Learned estimates of DFT results.

formula; space group; system; method; remark; result
CoGa₂Y₂; Amm2, No. 38; -; ML-DFT (r2SCAN); -; bulk modulus K 76 GPa
Zr₃Ga₂ on an AlSb (110) substrate; -; -; ML-r2SCAN with HSE06 band edges; this method failed a lab check; n-type SBH 0.80 eV
As₂CaPd₂; I4/mmm, No. 139; -; ML-DFT (r2SCAN); -; intrinsic resistivity at 300 K 28.0 μΩ cm
non-crystalline C–H (88 at.% C and 12 at.% H, 2.796 g/cm3); -; -; ML-r2SCAN+rVV10; a learned potential made the glass; energy of formation from the elements 0.53 eV/atom
C2/m Nb2Se(001) on P4/nmm SrHCl(001); -; -; ML-r2SCAN+rVV10; this method failed a lab check; work of separation per unit area 0.39 J m-2
(101̄4) InS₂SbSe surface; R3m, No. 160; from the bulk band edges; ML-r2SCAN+rVV10; -; ionisation energy 5.40 eV
non-crystalline SiCaAlOxNy (Si:Ca:Al = 89:7:4, O:N = 88:12); -; -; ML-r2SCAN+rVV10; a learned potential made the glass; density 2.42 g/cm^3
Al2MoO6; Pnnm; at 300 K; ML-DFT (r2SCAN); -; κL (isotopically pure) 9.3 W/m·K
amorphous Si81La10Al9 oxynitride with 48% N; -; -; ML-r2SCAN with HSE06's shift; "a learned potential made the glass; this method failed a lab check"; estimated optical band gap (Tauc) 5.00 eV
amorphous Sb65Sr35 oxide; -; -; ML-hybrid DFT (HSE06); a learned potential made the glass; estimated energy gap including band tails 3.84 eV
CdSe₄Zn₃; P4̄m2, No. 115; In_{Cd}; ML-hybrid DFT (HSE06); further charges may be stable; transition level ε(1+/0) measured from the VBM 2.10 eV
K2TaAlSe2S2; I4/mcm; (101) surface; ML-r2SCAN+rVV10; -; ionisation energy 3.59 eV
Cu(Tc) alloy at 450 K; -; -; ML-DFT (r2SCAN); -; free energy of solute segregation to grain boundaries -0.30 eV
crystalline W3AlN4 on amorphous Al2O3; -; -; ML-DFT (r2SCAN); "a learned potential made the glass; this method failed a lab check"; gate electrode EWF 4.26 eV
TiGe2 on 4H-SiC(0001); -; -; ML-DFT (r2SCAN); -; interfacial energy γ 1.65 J m-2
(001) CrP₂RbS₂Se₅ surface; C2, No. 5; from the bulk band edges; ML-hybrid DFT (HSE06); -; ionisation energy 5.08 eV
cubic TlBr (110)/orthorhombic Bi₂TeO₆ (110); -; -; ML-r2SCAN+rVV10 with HSE06 band edges; -; VBO (film relative to the substrate) 1.40 eV
(010) K₂O₇V₂Zn surface; C2/c, No. 15; from the bulk band edges; ML-hybrid DFT (HSE06); -; ionisation energy 6.37 eV
orthorhombic TiSi (001) with a cubic Pt (110) overlayer; -; -; ML-r2SCAN+rVV10; this method failed a lab check; work of separation per unit area 4.99 J m-2
TiIr₃ on a ZnO (0001̄) substrate; -; -; ML-DFT (r2SCAN); -; interfacial energy γ 0.18 J m-2
ZrBi on a Si (001) substrate; -; -; ML-DFT (r2SCAN); -; interfacial energy γ 0.47 J m-2
CuPtY₂; P2₁/m, No. 11; -; ML-DFT (r2SCAN); -; bulk modulus K 90 GPa
(110) AsNa₂Se₂Te surface; C2/m, No. 12; -; ML-r2SCAN+rVV10; -; ionisation energy 5.02 eV
Pbcn W2C(010) on F-43m AlAs(110); -; -; ML-r2SCAN+rVV10; this method failed a lab check; work of separation per unit area 2.67 J m-2
Ba3As2Se; P-62m; -; ML-DFT (r2SCAN); -; shear modulus G 19.2 GPa
GaAl5P6; P31m; P on Al's site; ML-DD-RSH-CAM; further charges may be stable; transition level ε(1+/0) measured from the VBM 1.68 eV
MgV2O6; C2/m; Cr on Mg's site; ML-hybrid DFT (HSE06); further charges may be stable; transition level ε(1+/0) measured from the VBM 3.18 eV
GeMg₂Si₂; C2/m, No. 12; -; ML-DFT (r2SCAN); -; bare plasma frequency ωpl 3.34 eV
WHf electrode on a-ZrO₂; -; -; ML-DFT (r2SCAN); "a learned potential made the glass; this method failed a lab check"; gate electrode EWF 3.74 eV
H₄MnSb; P2₁3, No. 198; -; ML-r2SCAN+U; -; conduction-band effective mass 1.86 m_0
I41/amd TiO2(101) on C2/c LaNbO4(010); -; -; ML-r2SCAN+rVV10; this method failed a lab check; work of separation per unit area 1.06 J m-2
(210) AgIrLu₂ surface; Fm3̄m, No. 225; -; ML-RPBE; -; RPBE-calculated hydrogen adsorption energy ΔE_H* -0.52 eV